ML estimates for possibly hypothetical materials (not first-principles results):

ML-r2SCAN+rVV10 with HSE06 band edges run on TiN (110)/1L-h-BN junction (remark: this method failed a lab check) finished: barrier height Φ_Bn = 1.42 eV
ML-r2SCAN+rVV10 with HSE06 band edges run on TiN (100)/1L-phosphorene junction (remark: this method failed a lab check) finished: barrier height Φ_Bn = 0.11 eV
ML-r2SCAN+rVV10 with HSE06 band edges run on TiN (100)/1L-α-In₂Se₃ (tetrahedral In down) junction (remark: this method failed a lab check) finished: barrier height Φ_Bn = -0.11 eV
ML-r2SCAN+rVV10 with HSE06 band edges run on Pt (110)/1L-arsenene junction (remark: this method failed a lab check) finished: barrier height Φ_Bn = 0.88 eV
ML-r2SCAN+rVV10 with HSE06 band edges run on Pd (100)/1L-BiOBr junction (remark: this method failed a lab check) finished: barrier height Φ_Bn = -0.23 eV
ML-r2SCAN+rVV10 with HSE06 band edges run on IrO₂ (110)/1L-HfSe₂ junction (remark: this method failed a lab check) finished: barrier height Φ_Bn = 0.87 eV
ML-r2SCAN+rVV10 with HSE06 band edges run on monolayer PtS2 on RhTe2 (remark: this method failed a lab check) finished: barrier height Φ_Bn = 0.88 eV
ML-r2SCAN+rVV10 with HSE06 band edges run on monolayer PtSe2 on Cd(10-10) (remark: this method failed a lab check) finished: barrier height Φ_Bn = 0.68 eV
ML-r2SCAN+rVV10 with HSE06 band edges run on Ru (101̄1)/1L-TiS₃ junction (remark: this method failed a lab check) finished: barrier height Φ_Bn = 0.03 eV
ML-r2SCAN+rVV10 with HSE06 band edges run on ZrTe₂/1L-TiS₃ junction (remark: this method failed a lab check) finished: barrier height Φ_Bn = 0.42 eV
ML-r2SCAN+rVV10 with HSE06 band edges run on AuIn₂ (111)/1L-ZrS₃ junction (remark: this method failed a lab check) finished: barrier height Φ_Bn = 0.10 eV
ML-r2SCAN+rVV10 with HSE06 band edges run on TaN (110)/1L-ZrS₃ junction (remark: this method failed a lab check) finished: barrier height Φ_Bn = -0.07 eV